Surrogate-model predictions

Ge4As2Te7(0001)/SrZn2P2(0001) | ML-r2SCAN+rVV10 | work of separation 0.54 J/m²
P21/m TaSe3(001) on Immm Na2PtO2(011) | ML-r2SCAN+rVV10 (remark: this method failed a lab check: work of separation) | work of separation 0.62 J/m²